{"compound": "Mg2CdSe3", "space_group": "Cc", "system": "Se on Cd's site", "method": "ML-r²SCAN+rVV10 with HSE06 band edges", "remark": "further charges may be stable", "(1+/0) defect level above the top of the valence band [eV]": 0.8}
{"compound": "orthorhombic ordered InAs0.75P0.25", "space_group": "Pmm2", "system": "substitutional O on the P site", "method": "ML-HSE06", "remark": "further charges may be stable", "(1+/0) defect level above the top of the valence band [eV]": 0.6}
{"compound": "monoclinic calcium metavanadate", "space_group": "C2/m", "system": "H interstitial", "method": "ML-HSE06", "remark": "further charges may be stable", "(1+/0) defect level above the top of the valence band [eV]": 2.5}
{"compound": "orthorhombic barium titanium oxide", "space_group": "P21212", "system": "substitutional Pm on the Ba site", "method": "ML-r²SCAN with HSE06 band edges", "remark": "further charges may be stable; 4f levels left out", "(1+/0) defect level above the top of the valence band [eV]": 3.6}
{"compound": "NaSb", "space_group": "P21/c", "system": "Te on Sb's site", "method": "ML-HSE06", "remark": "further charges may be stable", "(1+/0) defect level above the top of the valence band [eV]": 0.6}
{"compound": "monoclinic CuSnP2O8", "space_group": "P21/m", "system": "substitutional F on the O site", "method": "ML-HSE06", "remark": "further charges may be stable", "(1+/0) defect level above the top of the valence band [eV]": 2.9}
{"compound": "CaAu2O4", "space_group": "I41/a", "system": "Tm on Ca's site", "method": "ML-DD-RSH-CAM", "remark": "further charges may be stable; 4f levels left out", "(1+/0) defect level above the top of the valence band [eV]": 3.5}
{"compound": "orthorhombic TlVO9S2", "space_group": "P212121", "system": "substitutional F on the O site", "method": "ML-HSE06", "remark": "further charges may be stable", "(1+/0) defect level above the top of the valence band [eV]": 1.4}
{"compound": "Sr2GaAlSe5", "space_group": "Cmc21", "system": "La on Sr's site", "method": "ML-HSE06", "remark": "further charges may be stable", "(1+/0) defect level above the top of the valence band [eV]": 2.3}
{"compound": "tetragonal RuNa4H6", "space_group": "P4/mnc", "system": "H vacancy", "method": "ML-HSE06", "remark": "further charges may be stable", "(1+/0) defect level above the top of the valence band [eV]": 2.2}
{"compound": "BaMoO4", "space_group": "I41/a", "system": "At on O's site", "method": "ML-r²SCAN with HSE06 band edges", "remark": "further charges may be stable", "(1+/0) defect level above the top of the valence band [eV]": 3.6}
{"compound": "triclinic HgMoO4·H2O", "space_group": "P-1", "system": "Hg self-interstitial", "method": "ML-r²SCAN with HSE06 band edges", "remark": "further charges may be stable", "(1+/0) defect level above the top of the valence band [eV]": 2.9}
{"compound": "monoclinic Y2Ba2O5", "space_group": "C2/m", "system": "substitutional La on the Ba site", "method": "ML-DD-RSH-CAM", "remark": "further charges may be stable", "(1+/0) defect level above the top of the valence band [eV]": 5.5}
{"compound": "monoclinic ordered In0.25Ga0.75N", "space_group": "Cm", "system": "N self-interstitial", "method": "ML-r²SCAN with HSE06 band edges", "remark": "further charges may be stable", "(1+/0) defect level above the top of the valence band [eV]": 1.7}
{"compound": "trigonal ordered In0.5Al0.5N", "space_group": "P3m1", "system": "substitutional Mg on the In site", "method": "ML-HSE06", "remark": "further charges may be stable", "(1+/0) defect level above the top of the valence band [eV]": 0.0}
{"compound": "kesterite SnZnAg2Te4", "system": "substitutional Al on the Zn site", "method": "ML-DD-RSH-CAM", "remark": "further charges may be stable", "(1+/0) defect level above the top of the valence band [eV]": 1.0}
{"compound": "inverse spinel dizinc stannate", "space_group": "P4122", "system": "substitutional Br on the O site", "method": "ML-r²SCAN with HSE06 band edges", "remark": "further charges may be stable", "(1+/0) defect level above the top of the valence band [eV]": 3.2}
{"compound": "Hf2ON2", "space_group": "P1", "system": "F on O's site", "method": "ML-HSE06", "remark": "further charges may be stable", "(1+/0) defect level above the top of the valence band [eV]": 3.2}
{"compound": "tetragonal SnMgAs2", "space_group": "I-42d", "system": "substitutional Ni on the Mg site", "method": "ML-r²SCAN with HSE06 band edges", "remark": "further charges may be stable", "(1+/0) defect level above the top of the valence band [eV]": 0.1}
{"compound": "monoclinic NiCoGeO4", "space_group": "P21", "system": "substitutional Si on the Ge site", "method": "ML-r²SCAN with HSE06 band edges", "remark": "further charges may be stable", "(1+/0) defect level above the top of the valence band [eV]": 0.4}
{"compound": "CaCdAlSiAs", "space_group": "P3m1", "system": "interstitial Al", "method": "ML-r²SCAN with HSE06 band edges", "remark": "further charges may be stable", "(1+/0) defect level above the top of the valence band [eV]": 0.7}
{"compound": "triclinic Hf3GeO8", "space_group": "P-1", "system": "O self-interstitial", "method": "ML-r²SCAN with HSE06 band edges", "remark": "further charges may be stable", "(1+/0) defect level above the top of the valence band [eV]": 1.1}
{"compound": "orthorhombic diantimony trioxide", "space_group": "Pccn", "system": "substitutional Ge on the Sb site", "method": "ML-HSE06", "remark": "further charges may be stable", "(1+/0) defect level above the top of the valence band [eV]": 0.8}
{"compound": "triclinic Nb2S9", "space_group": "P-1", "system": "substitutional F on the S site", "method": "ML-r²SCAN+rVV10 with HSE06 band edges", "remark": "further charges may be stable", "(1+/0) defect level above the top of the valence band [eV]": 0.1}
{"compound": "triclinic antimony thiophosphate", "space_group": "P-1", "system": "Sb antisite on the S site", "method": "ML-r²SCAN+rVV10 with HSE06 band edges", "remark": "further charges may be stable", "(1+/0) defect level above the top of the valence band [eV]": 1.2}
{"compound": "orthorhombic Ag2SiS3", "space_group": "Imm2", "system": "Ag self-interstitial", "method": "ML-r²SCAN with HSE06 band edges", "remark": "further charges may be stable", "(1+/0) defect level above the top of the valence band [eV]": 1.3}
{"compound": "orthorhombic RaCa2As2", "space_group": "Cmc21", "system": "As vacancy", "method": "ML-r²SCAN+rVV10 with HSE06 band edges", "remark": "further charges may be stable", "(1+/0) defect level above the top of the valence band [eV]": 1.7}
{"compound": "monoclinic Sn9Re3Rb4Br40", "space_group": "Pc", "system": "substitutional Mo on the Re site", "method": "ML-r²SCAN+rVV10 with HSE06 band edges", "remark": "further charges may be stable", "(1+/0) defect level above the top of the valence band [eV]": 0.4}
{"compound": "CaGe2O5", "space_group": "Pbam", "system": "La on Ca's site", "method": "ML-HSE06", "remark": "further charges may be stable", "(1+/0) defect level above the top of the valence band [eV]": 5.0}
{"compound": "Be3MgTe4", "space_group": "P-43m", "system": "Ir on Mg's site", "method": "ML-HSE06", "remark": "further charges may be stable", "(1+/0) defect level above the top of the valence band [eV]": 0.5}
{"compound": "trigonal InHgKF6", "space_group": "P-31c", "system": "substitutional Ge on the In site", "method": "ML-DD-RSH-CAM", "remark": "further charges may be stable", "(1+/0) defect level above the top of the valence band [eV]": 6.9}
{"compound": "RaSi2O2N2", "space_group": "Pbcn", "system": "Si vacancy", "method": "ML-r²SCAN with HSE06 band edges", "remark": "further charges may be stable", "(1+/0) defect level above the top of the valence band [eV]": 1.9}